These calculated values have been blurred a little, so none is exact

Crystal, Space group, System, Functional, Remark, Result
silicon-I, -, selenium-bismuth pair (Se_Si–Bi_Si), approximate HSE06, -, "complex binding energy ((Bi_Si–Se_Si)[0] formed from Bi_Si[0] + Se_Si[0], energy cost of separating the pair) 1.18 eV"
4H-silicon carbide, -, silicon-carbon pair (Si_C–C_Si), approximate HSE06, -, "complex binding energy ((C_Si–Si_C)[+] formed from C_Si[0] + Si_C[+], energy cost of separating the pair) 2.55 eV"
hafnium oxide, #29, "diffusion of hafnium-site tin via hafnium vacancies, polar orthorhombic, net charge -4", approximate r²SCAN, The r2SCAN search in the smaller supercell gave a path whose top lies 0.5 eV above this path's highest saddle in that same cell; The r2SCAN search in 96 sites also met a path whose top is at only about 2.2 eV, migration barrier Em in the [0 0 1] direction 3.07 eV
diamond (carbon), -, vacancy-vacancy pair (V_C–V_C), approximate HSE06, -, "complex binding energy (Fermi energy at mid-gap, energy cost of separating the pair) 3.37 eV"
gallium oxide, #12, "diffusion of gallium-site silicon via gallium vacancies, β-phase, doubly negative", approximate r²SCAN, "r2SCAN's barrier changed by +0.40 eV from the smaller supercell to the larger, so it may not be converged in the cell's size", Em in the (1 0 0) plane 2.96 eV
baddeleyite (zirconia), -, vacancy-niobium pair (V_O–Nb_Zr), approximate HSE06, -, "complex binding energy ((Nb_Zr–V_O)[2+] formed from Nb_Zr[+] + V_O[+], energy cost of separating the pair) 0.05 eV"
wurtzite aluminum nitride, -, scandium-boron pair (Sc_Al–B_Al), approximate HSE06, -, "complex binding energy (neutral pair from neutral constituents, energy cost of separating the pair) 0.34 eV"
ordered Hf0.5Zr0.5O2, #7, "strontium-aluminum pair (Sr_Hf–Al_Hf), an ordered alloy", approximate HSE06, the host may rearrange around Al_Hf–Sr_Hf(0); the host may rearrange around Al_Hf–Sr_Hf(-1), acceptor level (0/-) above Ev 0.67 eV